Estimates, from a fitted model

compound | ML-estimated bulk modulus B [gigapascals]
Cu0.2Ni0.8 (Fm-3m) | 174
Sr₂BaNi₂(BiO₄)₂ | 81
Cu2.96Mn0.04S0.98O0.05 | 99
ErGa₂Te (Cmcm) | 60
ordered PdSe₀.₂₅S₀.₇₅ | 113
NBO₄ | 18.3
LaV₀.₇Nb₀.₃O₄ | 105
Lu0.9Yb0.1H3 | 81
Ce₃Si₇ | 90
BaCd₄Sb₁₂ | 36.9
Cu2Nd2TiSiC2O12 | 97
TaNbB2O8 | 278
Y₄Zr₃O₁₂ | 164
RbEu(CoAs)₄ | 46.9
Sn3Bi2H2O10 | 120
Sc8Al2O15 | 190
CdCl | 23.1
Ca3Nb2SeO9 | 102
Zr₃As₄ | 118
Os7N3 | 392
LiLa2(SiO3)3Cl | 92
Sb₁₂Se (R3̄m) | 40.0
GdSbS₄ | 50
CaLaO(PO4) | 111